Neural-network predictions for materials that may not exist (not first-principles results)

ML-r2SCAN gives MgRuPtSn (space group F-43m) an ω<sub>p</sub> of 4.31 eV.
ML-HSE06 predicts that barium aluminum telluride (Ba<sub>5</sub>Al<sub>8</sub>Te<sub>17</sub>) (space group Cm, #8) has an estimated bandgap energy of 2.24 eV.
ML-HSE06 predicts that the (010) surface of calcium hafnium oxide (Ca<sub>3</sub>Hf<sub>2</sub>O<sub>7</sub>) (space group Cmc2<sub>1</sub>, #36) (from the bulk band edges) has an ionization energy of 6.58 eV.
ML-r2SCAN+rVV10 predicts that NbO<sub>5</sub>As (space group C2/c, #15) has an electron effective mass of 1.26 m_0.